# Output of a DFT surrogate for known or invented materials

With ML-DFT-r2SCAN, we obtain for orthorhombic Sc2Cu3As4Pd5Pt4 (space group #63) an interband contribution to ε2 at 3 eV of 13.4.
With ML-DFT-r2SCAN, we obtain for rhombohedral Al2Zn15La2 (space group #166) an interband contribution to ε2 at 3 eV of 17.0.
Calculations on cubic SnGa6Mn5 (space group #225) with ML-DFT-r2SCAN yield an interband contribution to ε2 at 3 eV of 16.1.
Calculations on monoclinic Pt2SbSe (space group #6) with ML-DFT-r2SCAN yield an interband contribution to ε2 at 3 eV of 12.4.